Estimates for ideal, clean interfaces

We ran surrogate r²SCAN+rVV10 on Ti8C5(0001) deposited on hexagonal GaN(10-10) (remark: this method failed a lab check: work of separation) and found that its work of separation is 4.05 J m⁻².

We ran surrogate r²SCAN+rVV10 on YNi2(110) deposited on B(01-12) (remark: this method failed a lab check: work of separation) and found that its work of separation is 4.26 J m⁻².

We ran surrogate r²SCAN+rVV10 on hexagonal CdS(10-10) deposited on hexagonal GaN(10-10) and found that its work of separation is 0.9 J m⁻².

When Mo(111) deposited on NdHg(110) is calculated with surrogate r²SCAN+rVV10, the work of separation is 3 J m⁻².

When Fm-3m ZrC(100) on I4/mcm Cr5B3(001) is calculated with surrogate r²SCAN+rVV10, the work of separation is 4.38 J m⁻².

When KMgH3(110) deposited on YScO3(001) is calculated with surrogate r²SCAN+rVV10, the work of separation is 1.98 J m⁻².

We ran surrogate r²SCAN+rVV10 on NbAs(101) deposited on Mo3B2(110) and found that its work of separation is 4.09 J m⁻².

When TiAl(101) deposited on AgGaS2(110) is calculated with surrogate r²SCAN+rVV10 (remark: this method failed a lab check: work of separation), the work of separation is 2.07 J m⁻².

We ran surrogate r²SCAN+rVV10 on Im-3m Li(100) on Fd-3m LaRh2(110) and found that its work of separation is 2.06 J m⁻².

When Pm-3m K3AuO(100) on C2/c YNbO4(010) is calculated with surrogate r²SCAN+rVV10, the work of separation is 0.47 J m⁻².

We ran surrogate r²SCAN+rVV10 on Co(0001) on LiYF4(112) (scheelite structure) (remark: this method failed a lab check: a work of adhesion's change between two substrates) and found that its work of separation is 0.57 J m⁻².

When AlP(110) deposited on Ga2AsP(001) [zincblende (100)] is calculated with surrogate r²SCAN+rVV10, the work of separation is 1.17 J m⁻².

We ran surrogate r²SCAN+rVV10 on Ru2Si(100) deposited on YGa2(0001) and found that its work of separation is 4.17 J m⁻².

We ran surrogate r²SCAN+rVV10 on Cr3C2(001) deposited on Y2MoO6(100) (remark: this method failed a lab check: work of separation) and found that its work of separation is 2.29 J m⁻².

When CoAl(110) deposited on CrB4(100) is calculated with surrogate r²SCAN+rVV10, the work of separation is 4.45 J m⁻².

We ran surrogate r²SCAN+rVV10 on Pm-3m ZrIr3(100) on I4/mmm TiAl3(112) and found that its work of separation is 5.19 J m⁻².

We ran surrogate r²SCAN+rVV10 on FePd(101) deposited on CdP2(110) (remark: this method failed a lab check: work of separation) and found that its work of separation is 1.68 J m⁻².

When ZrRu(110) deposited on RbCaF3(100) is calculated with surrogate r²SCAN+rVV10 (remark: this method failed a lab check: work of separation), the work of separation is 1.24 J m⁻².

We ran surrogate r²SCAN+rVV10 on LaCu2(0001) deposited on SrTl(111) and found that its work of separation is 1.78 J m⁻².

We ran surrogate r²SCAN+rVV10 on NbAs(001) deposited on CaS(100) (remark: this method failed a lab check: work of separation) and found that its work of separation is 0.97 J m⁻².

We ran surrogate r²SCAN+rVV10 on TaC(100) deposited on Sr3GeO(010) (remark: this method failed a lab check: work of separation) and found that its work of separation is 1.24 J m⁻².

When P4/nmm TaMoN(001) on Fm-3m GeTe(100) is calculated with surrogate r²SCAN+rVV10 (remark: this method failed a lab check: work of separation), the work of separation is 1.55 J m⁻².

We ran surrogate r²SCAN+rVV10 on PtGe2(101) deposited on PbSe(100) (remark: this method failed a lab check: work of separation) and found that its work of separation is 1.29 J m⁻².

When SiTe2(01-11) deposited on Mo(110) is calculated with surrogate r²SCAN+rVV10, the work of separation is 3.29 J m⁻².